Surrogate-model predictions

crystal	space group	case	method	result
ZrO2	-	interstitial Pt, q = +2, tetragonal	ML-estimated r2SCAN	migration barrier 2.3 eV
C	Fd-3m	Zr interstitial in charge state +2, diamond-cubic	estimated HSE06	rate-limiting migration barrier 2.42 eV
garnet Y3Al5O12	-	W in interstitial configuration in charge state +6	ML-r2SCAN	long-range migration barrier 1.95 eV
SiC	F-43m	As substituting C and migrating via a C vacancy carrying total charge -1, 3C	ML-estimated HSE06	migration barrier 4.73 eV
BAs	F-43m	interstitial germanium diffusion, zinc-blende, charge +2	estimated HSE06	kinetic barrier to long-range diffusion 2.17 eV
α-Al2O3	-	Nb_int carrying total charge +3	estimated r2SCAN	rate-limiting migration barrier 3.46 eV
HfSiO4	I41/amd	W atom at an interstitial site carrying total charge +3, zircon-type	ML-estimated HSE06	migration barrier 1.11 eV
HfO2	P21/c	diffusing N interstitials [-1], monoclinic	ML-predicted r2SCAN	migration barrier 1.85 eV
YOF	R-3m	N migration by the interstitial mechanism, rhombohedral, charge -1	estimated r2SCAN	rate-limiting migration barrier 1.54 eV
wurtzite ZnO	-	Ti on interstitial sites with charge +4	ML-estimated r2SCAN	migration energy 1.42 eV
GaAs	F-43m	Ge on interstitial sites in charge state +1, zinc-blende	ML-predicted HSE06	migration barrier 0.9 eV
InP	F-43m	migration of interstitial S, zinc-blende, charge +2	ML-r2SCAN	migration energy 1.27 eV